Estimates for ideal, clean interfaces

crystal, theory, remark, ideal work of separation [J/m2]
P-6m2 MoP(10-10) on R-3m NaRhO2(10-14), surrogate r2SCAN+rVV10, this method failed a lab check: work of separation, 1.69
film of cubic Mo₃Ge(100) on cubic HfN(100), surrogate r2SCAN+rVV10, -, 2.98
film of tetragonal FePd(101) on tetragonal TiAlN₂(001) [rock salt (100)], surrogate r2SCAN+rVV10, -, 2.41
film of cubic KCl(100) on orthorhombic SiS₂(010), surrogate r2SCAN+rVV10, -, 0.16
Pnma BaCeO3(001) on C2/m SrBi2O4(100), surrogate r2SCAN+rVV10, -, 0.53
film of hexagonal Hf₅Ge₃(101̄0) on cubic PrPt₂(110), surrogate r2SCAN+rVV10, -, 4.25
film of cubic YbHg(100) on trigonal MgCl₂(0001), surrogate r2SCAN+rVV10, this method failed a lab check: work of separation, 0.36
film of orthorhombic GeSe(001) on cubic KF(100), surrogate r2SCAN+rVV10, -, 0.21